Crystal; Space group; Case; Functional; Remark; Result
non-crystalline Ta₀.₆₉P₀.₂₄Ge₀.₀₇O₂.₄₆₅; -; -; ML-r²SCAN with HSE06's shift; "a learned potential made the glass; this method failed a lab check"; estimated Tauc gap 4.77 eV
Al₀.₆Ta₀.₄O₁.₃₈N₀.₃₅/InAlAs₂ interface; -; -; ML-r²SCAN with hybrid band edges; "a learned potential made the glass; this method failed a lab check"; electron barrier 1.10 eV
B₂Se₃; I4₁/amd, tetragonal; -; ML-r²SCAN, without spin-orbit coupling, over all directions; -; mean electron effective mass 0.50 electron masses
Sc5Si3 on Si(111), with segregated Hf; -; -; ML-r2SCAN meta-GGA; -; interface energy 0.36 J/m²
Sn₂SeS₃; Pm, monoclinic; V(S) defect; ML-HSE06 hybrid DFT; further charges may be stable; transition level above valence band (0/-1) 1.74 eV
Ga₂Si₂O₇; P2₁, monoclinic; -; ML-r²SCAN, quasi-harmonic to first order; -; mean linear thermal expansion at 300 K by r2SCAN 3.8 10⁻⁶/K
non-crystalline Ge₀.₃₅Sb₀.₁₂Te₀.₅₃; -; -; ML-HSE06 hybrid DFT; a learned potential made the glass; estimated gap without tail states 1.20 eV
LaTeO₃ (100) surface; Pnma, orthorhombic; -; ML-r²SCAN+U; -; surface energy 0.37 J/m²